{"formula": "Na4TlBr5", "sg": "Immm", "xc": "ML-r²SCAN+rVV10", "mean electron mass [m_e]": 0.58}